Machine-learning estimates, not calculations

estimated r2SCAN+rVV10 predicts that Nb2AlC(10-10) (P6_3/mmc) deposited on W(100) (Im-3m) has an interface separation energy of 3.16 J/m^2. estimated r2SCAN+rVV10 gives F-43m GaN(110) on I4/mmm SnF4(001) an interface separation energy of 0.39 J/m^2. estimated r2SCAN+rVV10 gives Sr2Ta2O7(010) (Cmcm) deposited on SnO(001) (P4/nmm) an interface separation energy of 0.34 J/m^2. estimated r2SCAN+rVV10 gives Cu(001) deposited on TiSi(001) (remark: this method has passed no lab check, and failed one on pairs that react) a work of interfacial separation per unit area of 2.92 J/m^2. estimated r2SCAN+rVV10 predicts that Cmc21 HfGeTe4(010) on Pnma LaRhO3(100) has an interface separation energy of 0.72 J/m^2. estimated r2SCAN+rVV10 gives HfGeTe4(010) (Cmc2_1) deposited on ZnS(110) (F-43m) an interface separation energy of 0.33 J/m^2. estimated r2SCAN+rVV10 gives Ni(111) on KBr(110) (rock salt structure) (remark: this method failed a lab check: a work of adhesion's change between two substrates) a work of interfacial separation per unit area of 0.52 J/m^2. estimated r2SCAN+rVV10 predicts that Pt3Ge(101) (I4/mcm) deposited on Dy(10-11) (P6_3/mmc) has an interface separation energy of 4.04 J/m^2. estimated r2SCAN+rVV10 gives Hf(0001) deposited on ZrSiO4(101) (remark: this method failed a lab check: a work of adhesion's change between two substrates) a work of interfacial separation per unit area of 1.99 J/m^2. estimated r2SCAN+rVV10 predicts that Cmcm ZrGe2(010) on Fd-3m NdPt2(110) has an interface separation energy of 3.28 J/m^2. estimated r2SCAN+rVV10 predicts that Hf2Ge(112) (I4/mcm) deposited on CaAl4O7(100) (C2/c) (remark: this method failed a lab check: work of separation) has an interface separation energy of 1.63 J/m^2. estimated r2SCAN+rVV10 predicts that Nb3Al2C(100) (P4_132) deposited on Be(10-10) (P6_3/mmc) has an interface separation energy of 3.54 J/m^2.